Output of a DFT surrogate for known or invented materials (not calculations):

ML-HSE06 + spin-orbit coupling run on GaAs1−xPx (x = 0.0625)/In0.3125Ga0.6875As0.8125P0.1875 heterojunction, strained to GaAs (001) (remark: this method failed a lab check) finished: electron barrier from the first layer into the second = -0.21 eV